a-SiO$_{2}$/a-HfO$_{2}$ interface with Ac–Th oxide interlayer (cation ratio 50:50) by ML-r²SCAN (remark: a learned potential made the glass; this method failed a lab check; the HfO2 is largely crystalline) → threshold voltage shift -0.51 V